Within ML-r2SCAN, SrSi7P10 (P1) is found to have a single-crystal elastic constant C33 of 103 GPa.
SrRh2Cu4 (I4/mmm) was studied in ML-r2SCAN, where its single-crystal elastic constant C33 equals 236 GPa.
tetragonal ZrAcAs (P4/nmm, tetragonal) was studied in ML-r2SCAN, where its single-crystal elastic constant C33 equals 109 GPa.
Cu3(BO3)2 (P-62m) was studied in ML-r2SCAN+U, where its single-crystal elastic constant C33 equals 151 GPa.